Machine-learning estimates for possibly hypothetical materials (not simulated directly)

With ML-r2SCAN+rVV10, we obtain for Sr2CaMnS4 [P2/m] a second-order elastic constant C12 of 35 GPa. Calculations on KSnSb [P6_3mc] with ML-r2SCAN+rVV10 and r2SCAN yield a vibrational frequency with the highest IR intensity of 140 cm⁻¹. With ML-DFT-r2SCAN, we obtain for CuPt3Al4 [Im-3m] a FM stabilisation energy against the most favourable competing order of 5 meV per magnetic atom. With ML-DFT-r2SCAN, we obtain for MnMoO4(OH)2 [P-1] a density-of-states mass md* for holes of 5.3 m_e.